According to ML-HSE06 + SOC, Cd0.0625Mg0.9375S/In0.375Ga0.625As on GaAs(001) (remark: this method failed a lab check) has a CBO (In0.375Ga0.625As − Cd0.0625Mg0.9375S) of -0.80 eV.
At the ML-HSE06 + SOC level, the Ge/InxAl1−xP (x = 0.5) heterojunction (substrate: GaAs(001)) (remark: this method failed a lab check) shows a CBO (In0.5Al0.5P − Ge) of 0.10 eV.
According to ML-HSE06 + SOC, the InSb/In0.8125Al0.1875As0.3125Sb0.6875 heterojunction (substrate: In0.5Ga0.5Sb(001)) (remark: this method failed a lab check) has a CBO (In0.8125Al0.1875As0.3125Sb0.6875 − InSb) of -0.14 eV.
At the ML-HSE06 + SOC level, the Ge1−xSnx (x = 0.03125)/Si1−xGex (x = 0.96875) heterojunction (substrate: Si0.75Ge0.25(001)) (remark: this method failed a lab check) shows a CBO (Si0.03125Ge0.96875 − Ge0.96875Sn0.03125) of 0.02 eV.
At the ML-HSE06 + SOC level, GaAs0.5Sb0.5/In0.75Ga0.25As0.8125P0.1875 on InP(001) (remark: this method failed a lab check) shows a CBO (In0.75Ga0.25As0.8125P0.1875 − GaAs0.5Sb0.5) of -0.50 eV.
At the ML-HSE06 + SOC level, the Si1−xGex (x = 0.96875)/GaAs1−xPx (x = 0.1875) heterojunction (substrate: Ge(110)) (remark: this method failed a lab check) shows a CBO (GaAs0.8125P0.1875 − Si0.03125Ge0.96875) of 0.08 eV.
According to ML-HSE06 + SOC, GaP/In0.125Ga0.875As0.625P0.375 on GaAs(001) (remark: this method failed a lab check) has a CBO (In0.125Ga0.875As0.625P0.375 − GaP) of 0.05 eV.
At the ML-HSE06 + SOC level, GaAs0.6875Sb0.3125/In0.125Ga0.875As0.875Sb0.125 on InP(001) (remark: this method failed a lab check) shows a CBO (In0.125Ga0.875As0.875Sb0.125 − GaAs0.6875Sb0.3125) of -0.17 eV.
At the ML-HSE06 + SOC level, the InxGa1−xAs (x = 0.625)/In0.125Ga0.875As0.5Sb0.5 heterojunction (substrate: InAs(001)) (remark: this method failed a lab check) shows a CBO (In0.125Ga0.875As0.5Sb0.5 − In0.625Ga0.375As) of 0.39 eV.
At the ML-HSE06 + SOC level, the AlxGa1−xP (x = 0.875)/Al0.625Ga0.375As0.0625P0.9375 heterojunction (substrate: GaAs(001)) (remark: this method failed a lab check) shows a CBO (Al0.625Ga0.375As0.0625P0.9375 − Al0.875Ga0.125P) of 0.13 eV.
According to ML-HSE06 + SOC, the AlAs1−xSbx (x = 0.75)/AlxGa1−xSb (x = 0.4375) heterojunction (substrate: GaAs(001)) (remark: this method failed a lab check) has a CBO (Al0.4375Ga0.5625Sb − AlAs0.25Sb0.75) of 0.11 eV.
According to ML-HSE06 + SOC, the InxGa1−xAs (x = 0.9375)/AlxGa1−xSb (x = 0.4375) heterojunction (substrate: GaSb(001)) (remark: this method failed a lab check) has a CBO (Al0.4375Ga0.5625Sb − In0.9375Ga0.0625As) of 1.28 eV.
According to ML-HSE06 + SOC, Si0.28125Ge0.71875/Ge on Cu(001) (remark: this method failed a lab check) has a CBO (Ge − Si0.28125Ge0.71875) of 0.03 eV.
At the ML-HSE06 + SOC level, In0.625Ga0.375P/In0.875Ga0.125As0.9375P0.0625 on InP(001) (remark: this method failed a lab check) shows a CBO (In0.875Ga0.125As0.9375P0.0625 − In0.625Ga0.375P) of -0.53 eV.
At the ML-HSE06 + SOC level, the GaSb/In0.625Ga0.375As0.625Sb0.375 heterojunction (substrate: InP(001)) (remark: this method failed a lab check) shows a CBO (In0.625Ga0.375As0.625Sb0.375 − GaSb) of -0.76 eV.
At the ML-HSE06 + SOC level, In0.3125Ga0.6875Sb/In0.8125Al0.1875As on ZnTe(001) (remark: this method failed a lab check) shows a CBO (In0.8125Al0.1875As − In0.3125Ga0.6875Sb) of -0.56 eV.
According to ML-HSE06 + SOC, AlP/Al0.25Ga0.75As0.625Sb0.375 on AlP(001) (remark: this method failed a lab check) has a CBO (Al0.25Ga0.75As0.625Sb0.375 − AlP) of 0.37 eV.
According to ML-HSE06 + SOC, the AlxGa1−xSb (x = 0.9375)/In0.0625Ga0.9375As0.8125P0.1875 heterojunction (substrate: InP(001)) (remark: this method failed a lab check) has a CBO (In0.0625Ga0.9375As0.8125P0.1875 − Al0.9375Ga0.0625Sb) of -0.59 eV.
At the ML-HSE06 + SOC level, the CdxMg1−xSe (x = 0.9375)/InAs heterojunction (substrate: Zn0.6875Mg0.3125S(001)) (remark: this method failed a lab check) shows a CBO (InAs − Cd0.9375Mg0.0625Se) of -0.03 eV.
At the ML-HSE06 + SOC level, the InxGa1−xAs (x = 0.4375)/InxAl1−xP (x = 0.8125) heterojunction (substrate: GaAs(001)) (remark: this method failed a lab check) shows a CBO (In0.8125Al0.1875P − In0.4375Ga0.5625As) of 0.46 eV.
At the ML-HSE06 + SOC level, the In0.375Ga0.625As0.8125Sb0.1875/Si1−xGex (x = 0.75) heterojunction (substrate: Ge(110)) (remark: this method failed a lab check) shows a CBO (Si0.25Ge0.75 − In0.375Ga0.625As0.8125Sb0.1875) of 0.19 eV.
At the ML-HSE06 + SOC level, the AlxGa1−xN (x = 0.3125)/InxAl1−xN (x = 0.1875) heterojunction (substrate: GaN(0001)) (remark: this method failed a lab check) shows a CBO (In0.1875Al0.8125N − Al0.3125Ga0.6875N) of -0.04 eV.
According to ML-HSE06 + SOC, In0.9375Ga0.0625P/In0.8125Al0.1875As on GaAs0.9375P0.0625(001) (remark: this method failed a lab check) has a CBO (In0.8125Al0.1875As − In0.9375Ga0.0625P) of -0.18 eV.
According to ML-HSE06 + SOC, the GaSb/Al0.25Ga0.75As0.1875Sb0.8125 heterojunction (substrate: In0.0625Al0.9375Sb(001)) (remark: this method failed a lab check) has a CBO (Al0.25Ga0.75As0.1875Sb0.8125 − GaSb) of 0.01 eV.
At the ML-HSE06 + SOC level, the Si1−xGex (x = 0.84375)/Si1−xGex (x = 0.125) heterojunction (substrate: Ge(110)) (remark: this method failed a lab check) shows a CBO (Si0.875Ge0.125 − Si0.15625Ge0.84375) of -0.39 eV.
According to ML-HSE06 + SOC, GaAs0.8125P0.1875/Ge on In0.875Al0.125P(001) (remark: this method failed a lab check) has a CBO (Ge − GaAs0.8125P0.1875) of -0.16 eV.
At the ML-HSE06 + SOC level, the CdS1−xSex (x = 0.0625)/InxAl1−xAs (x = 0.25) heterojunction (substrate: InP(001)) (remark: this method failed a lab check) shows a CBO (In0.25Al0.75As − CdS0.9375Se0.0625) of 0.89 eV.
According to ML-HSE06 + SOC, the In0.125Al0.0625Ga0.8125Sb/ZnTe heterojunction (substrate: InAs(001)) (remark: this method failed a lab check) has a CBO (ZnTe − In0.125Al0.0625Ga0.8125Sb) of 0.61 eV.
At the ML-HSE06 + SOC level, Zn0.1875Cd0.8125Se/Al0.25Ga0.75As0.625Sb0.375 on Al0.875Ga0.125As(001) (remark: this method failed a lab check) shows a CBO (Al0.25Ga0.75As0.625Sb0.375 − Zn0.1875Cd0.8125Se) of 0.87 eV.
At the ML-HSE06 + SOC level, the AlAs1−xSbx (x = 0.5)/InAs1−xPx (x = 0.6875) heterojunction (substrate: InP(001)) (remark: this method failed a lab check) shows a CBO (InAs0.3125P0.6875 − AlAs0.5Sb0.5) of -0.75 eV.
At the ML-HSE06 + SOC level, In0.375Al0.625As0.9375Sb0.0625/In0.25Ga0.75As on AlAs(001) (remark: this method failed a lab check) shows a CBO (In0.25Ga0.75As − In0.375Al0.625As0.9375Sb0.0625) of -0.47 eV.
According to ML-HSE06 + SOC, the Hg0.375Zn0.625S0.625Se0.375/HgxCd1−xSe (x = 0.25) heterojunction (substrate: Zn0.1875Cd0.8125Se(001)) (remark: this method failed a lab check) has a CBO (Hg0.25Cd0.75Se − Hg0.375Zn0.625S0.625Se0.375) of -0.25 eV.